- Ba2TeO5 [C2/c, No. 15]: ML-DFT (r2SCAN) θ_D 324 K
- SrH4As2O4 [C2/c, No. 15], at 300 K: ML-r2SCAN+rVV10 κ_L along c 1.9 W m⁻¹ K⁻¹
- IrZnSr2O6 [C2/m, No. 12]: ML-hybrid DFT (HSE06) estimated smallest direct gap 1.8 eV
- praseodymium nitride (100) [Fm-3m] deposited on rhodium trifluoride (01-12) [R-3c]: ML-r2SCAN+rVV10 shortest distance across the interface 2.3 Å
- TiAl2/AlGaN2(10-10) interface: ML-r2SCAN with HSE06 band edges (remark: this method failed a lab check) p-type SBH 2.8 eV
- Li4TiOsO6 [C2]: ML-r2SCAN shifted to the HSE06 gap + SOC birefringence at 589 nm 0.7
- LiSb3O4Cl2 [Amm2, No. 38]: ML-DFT (r2SCAN) largest longitudinal open-circuit electric field per unit uniaxial stress 79 mV m/N
- AlCoSi2Rh [P1, No. 1]: ML-DFT (r2SCAN) average interband contribution to Im(ε) in the 800–2500 nm range 22
- ThLiRbF6 [P-31c, No. 163]: ML-r2SCAN+rVV10 shifted to the HSE06 gap birefringence at 589 nm 0.012
- C12H20Cl8N2Ni3O2 [P-1, No. 2]: ML-r2SCAN+rVV10 estimated smallest direct gap 2.3 eV
- Ti5N3 [P63/mcm], (10-10) surface: ML-DFT (r2SCAN) isotropic part of the surface stress tensor (positive for tension) 1.4 N/m
- Fe3Zr2Si5 [P4/mnc, No. 128]: ML-DFT (r2SCAN) d ln μ/d ln V of the magnetic moment μ 6.1
- AcNpO4 [P4/mmm]: ML-r2SCAN+rVV10 hole effective mass in the ab plane 2.7 m_e
- Na5C2As7 [I4/mmm, No. 139]: ML-DFT (r2SCAN) tensile modulus 30 GPa
- AlLaK2O6 [R-3, No. 148]: ML-r2SCAN + SOC spin-orbit-induced spin splitting in the valence band 0.0 meV
- Ga2PtSc2 [P4/mbm, No. 127]: ML-DFT (r2SCAN) electronic DOS at the Fermi energy 0.54 per eV per atom
- PtNb2 [I4/mmm, No. 139]: ML-DFT (r2SCAN) density of states at the Fermi level with spin-orbit coupling 0.7 per eV per atom
- GaCo2Hf2 [P4/mbm, No. 127]: ML-DFT (r2SCAN) cohesive energy per atom with spin-orbit coupling (SOC) 5.2 eV/atom
- TcCo3 [P4/mmm, No. 123]: ML-DFT (r2SCAN) small-sphere absorption in water over the 700–1350 nm range 2.9 μm²/μm³
- YRu2B2 [I4/mmm]: ML-DFT (r2SCAN) d ln μ/d ln V of the magnetic moment μ 0.5
- Rh2Zn [P-31c, No. 163]: ML-DFT (r2SCAN) reflectance at 633 nm 70 %
- Pt8Zn8ZrTb7 [P-3m1, No. 164]: ML-DFT (r2SCAN) minimum principal-axis bare plasma energy ħω_p,min 2.7 eV
- Sc4Nb4P8O48S3Se [P1, No. 1]: ML-DFT (r2SCAN) frequency of the highest polar LO mode 1326 cm-1
- V5W4Mg [P4/mmm]: ML-DFT (r2SCAN) ε_2 at 633 nm 25